Estimates from a network trained on simulations for known or invented materials (not first-principles results).

According to ML-r²SCAN+rVV10, Ti₅NiSb₂ (I4/mcm) has a universal anisotropy index of 0.39.
At the ML-r2SCAN meta-GGA level, FeTiInGa (P4mm) shows a universal anisotropy index of 0.37.
At the ML-r2SCAN meta-GGA level, Pt₆Ga₂Si (P6̄2m) shows a universal anisotropy index of 1.39.
According to ML-r2SCAN meta-GGA, Sr₃C₅ (P6̄2m) has a universal anisotropy index of 1.11.
According to ML-r²SCAN+rVV10, La5Y5Ag2Te16 (P321) has a universal anisotropy index of 0.41.
According to ML-r2SCAN meta-GGA, Ca₂ScGa₂Ir (Pc) has a universal anisotropy index of 1.09.
At the ML-r2SCAN meta-GGA level, Y₄CoHf (F4̄3m) shows a universal anisotropy index of 0.059.
At the ML-r²SCAN+rVV10 level, La₃MgGaTe₇ (P6₃) shows a universal anisotropy index of 0.45.
At the ML-r2SCAN meta-GGA level, Zn₂AuBi (Fm3̄m) shows a universal anisotropy index of 7.3.
At the ML-r²SCAN+U level, Na₅LaMo₄O₁₆ (I4₁/a) shows a universal anisotropy index of 0.144.
According to ML-r2SCAN meta-GGA, Ca₂Mg₂CuP₃ (P6₃/mmc) has a universal anisotropy index of 0.088.
At the ML-r2SCAN meta-GGA level, Mn₄Lu₁₁ (P1̄) shows a universal anisotropy index of 0.236.